Machine-learning estimates for real and hypothetical materials:

ML-r2SCAN run on In2Pt4Ba3 (space group C2/m) finished: imaginary part of the relative permittivity at 633 nm = 12.2
ML-r2SCAN run on Zn7Pt2La3 (space group Cmmm) finished: imaginary part of the relative permittivity at 633 nm = 16.2
ML-r2SCAN run on TaRh15Si4 (space group Immm) finished: imaginary part of the relative permittivity at 633 nm = 33.3
ML-r2SCAN run on Pd6Sc5Zr (space group P3m1) finished: imaginary part of the relative permittivity at 633 nm = 8.1
ML-r2SCAN run on PdV2Ta (space group P42/mmc) finished: imaginary part of the relative permittivity at 633 nm = 33.1
ML-r2SCAN run on VCo6Ge (space group P4/mmm) finished: imaginary part of the relative permittivity at 633 nm = 34.9
ML-r2SCAN run on LuCo2Zn4 (space group I4/mmm) finished: imaginary part of the relative permittivity at 633 nm = 20.7
ML-r2SCAN run on AuTaTi2C (space group P4/mmm) finished: imaginary part of the relative permittivity at 633 nm = 23.4